ML estimates for real and hypothetical materials.

When the MgPSe<sub>3</sub> (0001)/KYS<sub>2</sub> (0001) heterojunction is calculated with ML-r²SCAN+rVV10 with HSE06 band edges, the valence band step from the substrate to the film is -2.32 eV. When rhombohedral Bi<sub>2</sub>TeSe<sub>6</sub> in #166 is calculated with ML-r²SCAN+rVV10, the shear modulus G is 15.2 GPa.